# Surrogate-model predictions for real and hypothetical materials (not calculations)

With an ML model of a learned potential, we obtain for a-Ta0.52Ge0.25Mg0.23Ox a mass density (ρ) of 5.63 g/cm3. Calculations on amorphous In96La4 oxide with ML-r2SCAN+rVV10 (remark: a learned potential made the glass) yield a mass density (ρ) of 6.86 g/cm3. Calculations on BaF2(111) [Fm-3m] on top of CuGaSe2(110) [I-42d] with ML-r2SCAN+rVV10 with HSE06 band edges yield a valence band offset of BaF2 with respect to CuGaSe2 of -4.84 eV. With ML-r2SCAN, we obtain for amorphous boron silicon yttrium oxynitride (B0.5Si0.3Y0.2O0.774N0.584) (remark: a learned potential made the glass) an ε(0) of 8.3.